Approximate values from a learned model for materials that may not exist

H3Mg2In2 (space group C2/m)
functional: ML-DFT (r2SCAN)
average interband ε₂ between 800 and 2500 nm: 25.9

SrY5Te6 (space group C2/m)
functional: ML-r²SCAN+rVV10
average interband ε₂ between 800 and 2500 nm: 6.4

Mo2Sb (space group P-1)
functional: ML-DFT (r2SCAN)
average interband ε₂ between 800 and 2500 nm: 33.0

Ag2Zn4Ga (space group C2/m)
functional: ML-DFT (r2SCAN)
average interband ε₂ between 800 and 2500 nm: 45.4

MgTa4Nb5 (space group P4/mmm)
functional: ML-DFT (r2SCAN)
average interband ε₂ between 800 and 2500 nm: 48.8

Mn4SiBiRh2 (space group F-43m)
functional: ML-DFT (r2SCAN)
average interband ε₂ between 800 and 2500 nm: 24.7

Zr6Sc9CuAg3Pd3 (space group P-62m)
functional: ML-DFT (r2SCAN)
average interband ε₂ between 800 and 2500 nm: 43.4

Rh4Pt3Zn (space group C2/m)
functional: ML-DFT (r2SCAN)
average interband ε₂ between 800 and 2500 nm: 95.0